Estimated by a model fitted to DFT

1. Pmmn RuB2(001) on P4/nmm LaSF(001): ML-estimated r2SCAN+rVV10 (remark: this method failed a lab check: work of separation) work of separation (WoS) 1.5 J/m2